ML-DFT (PBEsol) gives the rhombohedral La2Ba(0001) surface in R-3m, No. 166 an electron work function of 2.75 eV.
ML-r2SCAN meta-GGA gives the tetragonal Ag3TiS4(110) surface in I-42m, No. 121 an electron work function of 6.09 eV.
ML-r²SCAN+rVV10 with HSE06 band edges predicts that BaZnOS(010) [Cmcm] on top of Cs2PtC2(10-10) [P-3m1] has a barrier height for holes going from the film to the substrate of -3.22 eV.
ML-HSE06 hybrid DFT gives hexagonal InSb3Te in P6_3mc, No. 186 a predicted E_g of 0.05 eV.
ML-r²SCAN+rVV10 gives HgPdSe2 in C2/m (remark: without LO-TO splitting) a top zone-centre optical mode of 248 cm⁻¹.
ML-HSE06 hybrid DFT predicts that monoclinic CsBiGeS4 in P2_1/c, No. 14 has a predicted E_g of 2.72 eV.
ML-r2SCAN meta-GGA gives triclinic Cs2AgCuH6 in P-1, No. 2 an enthalpy of formation of -0.12 eV per atom.
ML-r2SCAN meta-GGA gives CsNa4SbO5 in C2/m an enthalpy of formation of -1.68 eV per atom.
an ML model of the study of adsorption in HSE06 (starting from r²SCAN's structures) gives the hexagonal La5Ge3N(10-10) surface in P6_3/mcm, No. 193 an adsorption energy E_ads of CO calculated with the HSE06 hybrid functional of -1.46 eV.
an ML model of the study of adsorption in HSE06+D4 (starting from r²SCAN's structures) predicts that the trigonal Ni2Pd2Au(11-20) surface in P-3, No. 147 has a HSE06-D4 E_ad of O of 0.53 eV.
ML-HSE06 hybrid DFT predicts that Sr2SnSbP in P21/m has a predicted E_g of 0.64 eV.
ML-HSE06 + SOC predicts that the GaAs0.9375P0.0625/In0.75Ga0.25As interface grown on InP(001) (remark: this method failed a lab check) has a barrier height for holes going from the first layer to the second layer of 0.08 eV.